formula & symmetry & system & functional & remark & result \\
\hline
a-BGaO$_3$/molybdenum diselenide monolayer & - & - & ML-r²SCAN with hybrid band edges & a learned potential made the glass; this method failed a lab check & electron tunneling barrier 0.9 eV \\
Cs$_3$Ho$_2$Cl$_9$ & R$\bar{3}$c, No. 167 & - & ML-r²SCAN+rVV10 & - & hole effective mass m$_p$* 3.1 m_0 \\
tantalum(110) coating on barium tungstate (001) (scheelite type) & - & - & ML-r²SCAN+rVV10 & this method failed a lab check & W$_{sep}$ 1.6 J m-2 \\
a-La$_{0.6}$Tm$_{0.4}$O$_{1.5}$/silicon & - & - & ML-r²SCAN with hybrid band edges & a learned potential made the glass; this method failed a lab check; 4f levels left out & electron tunneling barrier 1.8 eV \\
LaNi$_9$Ge$_2$ & I4$_1$/amd, No. 141 & - & ML-r²SCAN & - & plasma energy 2.5 eV \\
Cs2Sr3Te4 & Ibam & (001) surface & ML-r²SCAN & - & surface energy 0.2 J m-2 \\
C & P6$_3$/mmc, No. 194 & dilute Ga dopant & ML-r²SCAN+rVV10 & - & enthalpy of solution from the pure element 6.9 eV \\
CaY$_3$AlSeS$_6$ & Pnma, No. 62 & - & ML-HSEsol & without LO-TO splitting & highest phonon wavenumber at q = 0 (without LO–TO splitting) 468 cm^-1 \\